# Approximate values from a learned model for materials that may not exist

According to ML-r²SCAN, Sn2NiB4 (space group Immm, No. 71) has an ω_p of 5.38 eV.
At the ML-r²SCAN+rVV10 level, Mg23Ba6 (space group Fm-3m, No. 225) shows an ω_p of 2.14 eV.
At the ML-r²SCAN level, Pd5HgCu5Ti7Zr (space group Imm2, No. 44) shows an ω_p of 2.24 eV.
At the ML-r²SCAN, from the Fermi surface level, Sc3CoNi2 (space group P4/mmm) shows an average plasma frequency ω_p of 5.09 eV.
According to ML-r²SCAN, Ba3La3Mg2Ru2 (space group P-3m1) has an ω_p of 2.31 eV.
According to ML-r²SCAN, Rh2BaFe (space group P4/mmm, No. 123) has an ω_p of 3.69 eV.
At the ML-r²SCAN level, PdNi2CoSc4 (space group R-3m, No. 166) shows an ω_p of 4.18 eV.
According to ML-r²SCAN+rVV10, Nb5O8 (space group C2/m, No. 12) has an ω_p of 1.55 eV.
According to ML-r²SCAN, GaRh2YGe (space group I4mm, No. 107) has an ω_p of 4.76 eV.
According to ML-r²SCAN, SnPd6Ba2Si (space group C2/m, No. 12) has an ω_p of 3.03 eV.
According to ML-r²SCAN, Rh2La4Ca (space group P-1, No. 2) has an ω_p of 1.88 eV.
At the ML-r²SCAN+rVV10 level, Tb5CaSb6 (space group C2/m, No. 12) shows an ω_p of 2.88 eV.
According to ML-r²SCAN+rVV10, from the Fermi surface, NiCoHfSc (space group F-43m, No. 216) has an average plasma frequency ω_p of 4.56 eV.
According to ML-r²SCAN, Pt3FeNb4 (space group P4/mmm, No. 123) has an ω_p of 5.22 eV.
At the ML-r²SCAN level, SnGa2Sr5 (space group I4/mcm, No. 140) shows an ω_p of 1.72 eV.
According to ML-r²SCAN, Ta11Mn2V4In4 (space group Amm2) has an ω_p of 1.90 eV.
According to ML-r²SCAN, PdIr2Zr3 (space group Cmmm, No. 65) has an ω_p of 5.25 eV.
According to ML-r²SCAN, ScYSi4Ga2 (space group P4/mmm, No. 123) has an ω_p of 5.48 eV.
At the ML-r²SCAN level, PtIr (space group Cmmm, No. 65) shows an ω_p of 7.79 eV.
At the ML-r²SCAN+rVV10 level, Zn5Ni6La3 (space group Immm, No. 71) shows an ω_p of 3.19 eV.
According to ML-r²SCAN, CuCo4Ti (space group F-43m, No. 216) has an ω_p of 4.11 eV.
According to ML-r²SCAN, SnAg4Mg (space group C2/m, No. 12) has an ω_p of 6.48 eV.
According to ML-r²SCAN, GeSrCu2N2 (space group P-4m2, No. 115) has an ω_p of 3.28 eV.
At the ML-r²SCAN level, Ga5MgSc (space group P4/mmm, No. 123) shows an ω_p of 6.56 eV.
At the ML-r²SCAN level, PtIr4Mo (space group C2/m, No. 12) shows an ω_p of 5.75 eV.
At the ML-r²SCAN level, ZnCuLa (space group Pnma, No. 62) shows an ω_p of 3.03 eV.
At the ML-r²SCAN level, Mg2SnB3Ir4 (space group Pm-3, No. 200) shows an ω_p of 3.07 eV.
At the ML-r²SCAN level, PdBa2Sb10 (space group I4/mmm, No. 139) shows an ω_p of 3.53 eV.
According to ML-r²SCAN, Mg4YLi3 (space group P4/mmm, No. 123) has an ω_p of 4.84 eV.
At the ML-r²SCAN level, In2Pt2Sr (space group I4/mmm, No. 139) shows an ω_p of 5.58 eV.
At the ML-r²SCAN level, SnAl2Mn2 (space group I4/m, No. 87) shows an ω_p of 3.04 eV.
According to ML-r²SCAN, Fe2PrGe2 (space group I4/mmm, No. 139) has an ω_p of 3.56 eV.